compound	symmetry	method	remark	result
Sc3Pt3In	R-3m	ML-r2SCAN meta-GGA	-	universal elastic anisotropy (AU) 1.06
C9H9N3O2S2	P-1	ML-r²SCAN+rVV10	-	hole density-of-states effective mass 7.4 m0
Ag (111)/SiO2 (001) (α-cristobalite structure)	-	ML-r²SCAN+rVV10	this method failed a lab check	wetting angle θ 87 deg
Hf2TiGaCo5Rh5	P6_3/mmc	ML-r2SCAN meta-GGA	-	transverse wave speed cT 2.71 km/s